These calculated values have been blurred a little, so none is exact

1. monoclinic hafnia in P2_1/c, No. 14, calcium at the hafnium position adjacent to tantalum at the hafnium position: approximate HSE (remark: the host may rearrange around Ca_Hf(0)) binding energy Eb for neutral pair from neutral constituents (positive if bound) 3.52 eV